Machine-learning estimates (not first-principles results).

CsKSnSeS2 (C2/m, #12) by ML-r2SCAN+rVV10 -> mean electron mass 0.6 electron masses
TiNi3 on InAlAs2(001) by ML-r2SCAN -> interface energy 1.1 J/m²
Hf2RuSi2 (Immm, #71), (0 0 1) face by ML-RPBE -> adsorption energy of N by RPBE -1.3 eV
Li4Hf3S8 (R-3m, #166), sulfur-on-lithium antisite by ML-DD-RSH-CAM (remark: further charges may be stable) -> transition level above valence band (+1/0) 1.4 eV
ZrPaOs (Pnma, #62), (1 0 1) face by ML-r2SCAN -> surface energy 1.7 J/m²
SiO2–Sc2O3 glass (94.7 mol% SiO2, 5.3 mol% Sc2O3) by ML-r2SCAN (remark: a learned potential made the glass) -> formation energy -3.0 eV/atom
Pb(111) on N-ended Ti3AlN(111) (antiperovskite structure) by ML-r2SCAN+rVV10 (remark: this method failed a lab check) -> work of separation 1.3 J/m²
Ga(010) on CoSi(110) by ML-r2SCAN+rVV10 (remark: this method failed a lab check) -> work of separation 2.2 J/m²
YSn2Pd8PtAu (P-3m1, #164) by ML-r2SCAN, from the Fermi surface -> mean plasma frequency 4.0 eV
LaIr4Ge6 (I-42m, #121) by ML-r2SCAN -> energy of formation -0.6 eV per atom
Ho3ScFe30Ni4 (R-3m) by ML-r2SCAN -> shear modulus 67 GPa
Cu (Fm-3m), dilute S solute by ML-r2SCAN -> heat of solution from its element 0.7 eV